| compound | space group | theory | predicted Eg^SOC [eV] |
|---|---|---|---|
| Ca2Zr3Se8 | C2/m | ML-r²SCAN+rVV10 | 1.09 |
| Ca2MnAs2 | Ibam | ML-r²SCAN+rVV10 | 1.20 |
| C12H22N2O3Se | Pc | ML-HSE06 hybrid DFT | 4.97 |
| WNi4In | F-43m | ML-r2SCAN meta-GGA | 0.00 |